Compound	Space group	Functional	Remark	Result
Sr2SiH6	Fm-3m	ML-HSE06	-	reflectance R (hν < Eg) 0.116
BaAgGdF7	P2_1/c	ML-r²SCAN	-	inverse volume compressibility 59 GPa
Gd3Si5 on c-BN(110)	-	ML-r²SCAN with HSE06 band edges	this method failed a lab check; 4f levels left out	p-type Schottky barrier 3.29 eV
Y6GeSe5	C2/m	ML-r²SCAN+rVV10	-	E_coh (SOC) 5.54 eV atom⁻¹